These calculated values have been blurred a little, so none is exact

We ran approximate HSE06 on the Hf vacancy directly beside substitutional Ti on the Hf site in polar orthorhombic HfO2 (remark: the host may rearrange around Ti_Hf–v_Hf(-1); Ti_Hf–v_Hf can rearrange into a lower defect) and found that its (-1/-2) level measured from the valence band maximum is 2.36 eV.